Surrogate-model predictions

According to ML-estimated r2SCAN+rVV10, LiO(10-12) with a V3S(110) overlayer (remark: this method failed a lab check: work of separation) has a work of separation W_sep of 6.3 J/m2.
According to ML-estimated r2SCAN+rVV10, Zr2Se(100) with a Pd7Se4(010) overlayer has a work of separation W_sep of 2.3 J/m2.
According to ML-estimated r2SCAN+rVV10, I41md NbAs(101) on Fd-3m NdMg2(110) has a work of separation W_sep of 2.6 J/m2.
According to ML-estimated r2SCAN+rVV10, BeF2(01-11) with a Ba2HfS4(001) overlayer has a work of separation W_sep of 0.6 J/m2.